# ML estimates for known or invented materials

With ML-DFT-r2SCAN, we obtain for RbEuCoH₆ in F4̄3m a Fermi-surface rms average of vF of 1.1 ×10⁵ m/s. With ML-DFT-r2SCAN, we obtain for Mo₂Al₃B₂ in Pmn2₁ a Fermi-surface rms average of vF of 4.4 ×10⁵ m/s. Calculations on Ba₅Ni₅Ge in P6̄m2 with ML-DFT-r2SCAN yield a Fermi-surface rms average of vF of 2.5 ×10⁵ m/s. With ML-DFT-r2SCAN, we obtain for La2Pt4CuSb3 in Cmme a Fermi-surface rms average of vF of 5.2 ×10⁵ m/s. Calculations on SrIr₂SnAl in P4/nmm with ML-DFT-r2SCAN yield a Fermi-surface rms average of vF of 5.7 ×10⁵ m/s. With ML-DFT-r2SCAN, we obtain for MgPd₂O in I4/mmm a Fermi-surface rms average of vF of 4.6 ×10⁵ m/s. Calculations on BaMn₁₀Ni₄Te₄Au in P4mm with ML-DFT-r2SCAN yield a Fermi-surface rms average of vF of 2.4 ×10⁵ m/s. Calculations on MoGePt in Imm2 with ML-DFT-r2SCAN yield a Fermi-surface rms average of vF of 3.5 ×10⁵ m/s. Calculations on CY4Sr5 in P4/mmm with ML-DFT-r2SCAN yield a Fermi-surface rms average of vF of 2.2 ×10⁵ m/s. Calculations on La2YLuTe4 in Cmcm with ML-r2SCAN+rVV10 yield a Fermi-surface rms average of vF of 5.3 ×10⁵ m/s. Calculations on Mg4AlBi5 in P4/mmm with ML-DFT-r2SCAN yield a Fermi-surface rms average of vF of 13 ×10⁵ m/s. With ML-DFT-r2SCAN, we obtain for Sc₆Co₂Bi in Immm a Fermi-surface rms average of vF of 1.6 ×10⁵ m/s. Calculations on Ti₄InC₂S in P6̄m2 with ML-DFT-r2SCAN yield a Fermi-surface rms average of vF of 4.2 ×10⁵ m/s. With ML-DFT-r2SCAN, we obtain for HfPt₆Zn in P4/mmm a Fermi-surface rms average of vF of 4.2 ×10⁵ m/s. Calculations on CsRuIrSi₂ in I4̄m2 with ML-DFT-r2SCAN yield a Fermi-surface rms average of vF of 4.9 ×10⁵ m/s. Calculations on Nb₆Mg₅Ga in P6̄c2 with ML-DFT-r2SCAN yield a Fermi-surface rms average of vF of 3.1 ×10⁵ m/s. With ML-DFT-r2SCAN, we obtain for Nb₈Cu in I4/mmm a Fermi-surface rms average of vF of 4.1 ×10⁵ m/s. Calculations on SrPtVPd in Amm2 with ML-DFT-r2SCAN yield a Fermi-surface rms average of vF of 2.8 ×10⁵ m/s. With ML-DFT-r2SCAN, we obtain for Gd6MnO12 in R-3 a Fermi-surface rms average of vF of 0.9 ×10⁵ m/s. With ML-DFT-r2SCAN, we obtain for CoRhSb in P4/nmm a Fermi-surface rms average of vF of 3.1 ×10⁵ m/s. With ML-DFT-r2SCAN, we obtain for AgZn₆Al₃ in P6̄2c a Fermi-surface rms average of vF of 11 ×10⁵ m/s. With ML-DFT-r2SCAN, we obtain for Sb₂CrSe₂ in Ibam a Fermi-surface rms average of vF of 3.8 ×10⁵ m/s. With ML-DFT-r2SCAN, we obtain for ZrScTaNiB in I-4m2 a Fermi-surface rms average of vF of 3.1 ×10⁵ m/s. Calculations on LaNi₃Sb₂ in P6/mmm with ML-DFT-r2SCAN yield a Fermi-surface rms average of vF of 4.0 ×10⁵ m/s.